1. GdMoO4I (P-1): ML-HSE06 hybrid DFT formation energy -2.39 eV/atom
2. MgInSb (I4/mmm), (001) surface: ML-RPBE adsorption energy of OH by RPBE -0.11 eV
3. NbMoF8 (Cmmm, No. 65): ML-r2SCAN+U predicted band gap 2.21 eV
4. amorphous Si53Hf47 oxide: ML-r2SCAN meta-GGA (remark: a learned potential made the glass) static dielectric constant 8.6
5. rubidium hexafluorosilicate(111) surface (Fm-3m, No. 225), from the bulk band edges: ML-HSE06 hybrid DFT ionization potential 9.26 eV
6. 1L-SnSe contacted by Ni(100): ML-r2SCAN+rVV10 unrelaxed work of separation 2.90 J/m²
7. MnNi2RhN (P4/mmm, No. 123), neutral N-site vacancy (VN), under nitrogen-rich conditions: ML-r2SCAN meta-GGA formation energy 0.66 eV
8. amorphous SiO2/HfO2 stack with an oxide layer whose cations are 75% samarium and 25% tantalum: ML-r2SCAN meta-GGA (remark: a learned potential made the glass; this method failed a lab check; the HfO2 is largely crystalline) threshold shift -0.357 V
9. MgS0.5Se0.5/Al0.5625Ga0.4375As0.375Sb0.625 heterostructure, pseudomorphic on InP(001): ML-HSE06 + SOC (remark: this method failed a lab check) electron barrier from the first layer into the second 0.11 eV
10. Sr2Bi2O2Se3 (C2/m, No. 12), T = 300 K: ML-r2SCAN+rVV10 isotopically pure lattice thermal conductivity 1.64 W/(m K)
11. ZrO2 with an Ir3Co overlayer: ML-r2SCAN meta-GGA (remark: a learned potential made the glass) unrelaxed work of separation 2.02 J/m²
12. TiSi2(010) [Cmcm] grown on cubic Pd16S7(110): ML-r2SCAN+rVV10 (remark: this method failed a lab check) work of separation 3.53 J/m²
13. ZrTiN (Cmmm), Zr and N on each other's sites, charge: 0: ML-r2SCAN meta-GGA energy to exchange two nearby atoms 7.12 eV
14. GaN/Al0.5Mg0.5O0.91N0.23 interface: ML-r2SCAN with hybrid band edges (remark: a learned potential made the glass; this method failed a lab check) electron barrier 1.34 eV
15. MgZr2Cu3 (P-3m1, No. 164): ML-r2SCAN meta-GGA plasma frequency 2.90 eV
16. AgScP2O7 (P2_1/c, No. 14): ML-r2SCAN meta-GGA hole mass 15.6 m_e